Predictions of a model fitted to DFT for possibly hypothetical materials

We ran ML-r2SCAN on a neutral Zn vacancy in AgGaZn2S4 (I-42m) (Zn-rich) and found that its formation energy E_f is 4.0 eV.
When neutral V_Ag in Sc3Zn4GaAg4O12 (P-1, triclinic) (silver-rich environment) is calculated with ML-r²SCAN+rVV10, the formation energy E_f is 1.2 eV.
When a neutral Bi vacancy in Zn4Fe8Bi3As (P2/c) (Bi-rich) is calculated with ML-r2SCAN, the formation energy E_f is 1.4 eV.
We ran ML-r2SCAN on neutral V_Ti in Zr18Ti19Sb17 (R3m, rhombohedral) (titanium-rich environment) and found that its formation energy E_f is 0.1 eV.
When neutral V_B in YbZr54B9 (R-3m, rhombohedral) (boron-rich environment) is calculated with ML-r2SCAN, the formation energy E_f is 2.1 eV.
We ran ML-r2SCAN on neutral V_Te in Cu2Hg2Be3SiTe8 (C2, monoclinic) (tellurium-rich environment) and found that its formation energy E_f is 1.9 eV.
When neutral V_Ir in Ir19Ge16Si26 (C2, monoclinic) (iridium-rich environment) is calculated with ML-r2SCAN, the formation energy E_f is 1.3 eV.
When neutral V_C in SrTi3C4 (P6_3/mmc, hexagonal) (carbon-rich environment) is calculated with ML-r2SCAN, the formation energy E_f is 0.1 eV.
We ran ML-r2SCAN on neutral V_S in La4Cu6MnS10 (P-1, triclinic) (sulfur-rich environment) and found that its formation energy E_f is 3.2 eV.
We ran ML-r²SCAN+rVV10 on neutral V_Ru in RuAuAl6 (C2/m, monoclinic) (ruthenium-rich environment) and found that its formation energy E_f is 3.6 eV.
We ran ML-r2SCAN on neutral V_F in SOF2 (P2_1, monoclinic) (fluorine-rich environment) and found that its formation energy E_f is 3.5 eV.
When a neutral Nd vacancy in NdZnB5O10 (P21/c) (Nd-rich) is calculated with ML-r2SCAN, the formation energy E_f is 14.8 eV.
We ran ML-r2SCAN on neutral V_Mg in Ba4Sr12Ca2Mg (P4/m, tetragonal) (magnesium-rich environment) and found that its formation energy E_f is 0.5 eV.
We ran ML-r2SCAN on a neutral N vacancy in C13H21NO4S (C2) (N-rich) and found that its formation energy E_f is 2.3 eV.
We ran ML-r2SCAN on neutral V_S in Li2Pb3NpS6 (C2/m, monoclinic) (sulfur-rich environment) and found that its formation energy E_f is 2.6 eV.
When neutral V_Mg in Mg2AuGa (P2_1/m, monoclinic) (magnesium-rich environment) is calculated with ML-r2SCAN, the formation energy E_f is 1.0 eV.
We ran ML-r²SCAN+rVV10 on neutral V_Se in Rb2SrB2Se7 (Cmce, orthorhombic) (selenium-rich environment) and found that its formation energy E_f is 0.8 eV.
When neutral V_Zn in Mg6Zn5 (C2/m, monoclinic) (zinc-rich environment) is calculated with ML-r2SCAN, the formation energy E_f is 0.4 eV.
When neutral V_O in Sc2IrO6 (P4_2/mnm, tetragonal) (oxygen-rich environment) is calculated with ML-r2SCAN, the formation energy E_f is 2.7 eV.
We ran ML-r2SCAN on a neutral N vacancy in C4H10N4Si (P21) (N-rich) and found that its formation energy E_f is 2.4 eV.
When neutral V_N in Mg3ScMo4N8 (P6_3/mmc, hexagonal) (nitrogen-rich environment) is calculated with ML-r2SCAN, the formation energy E_f is 2.1 eV.
We ran ML-r2SCAN on a neutral As vacancy in SiAs2S5 (P21/c) (As-rich) and found that its formation energy E_f is 2.0 eV.
When neutral V_O in NiSc2SbO6 (P-31m, trigonal) (oxygen-rich environment) is calculated with ML-r²SCAN+U, the formation energy E_f is 3.7 eV.
When neutral V_Al in Ag2Al2TeS3 (C2, monoclinic) (aluminum-rich environment) is calculated with ML-r2SCAN, the formation energy E_f is 5.0 eV.